| Crystal | Space group | Method | Abbe number (ν_d) |
|---|---|---|---|
| CaNiGeO4 | P4122, No. 91 | ML-r2SCAN+U shifted to the HSE06 gap | 40.9 |
| Na3SCl7 | Cm, No. 8 | ML-r2SCAN+rVV10 shifted to the HSE06 gap | 9.7 |
| Bi2CuO3(SO4) | C2/c, No. 15 | ML-r2SCAN shifted to the HSE06 gap | 28.6 |
| Sr4Ti2Ni2Ge3O13 | Pbcm, No. 57 | ML-r2SCAN shifted to the HSE06 gap | 14.0 |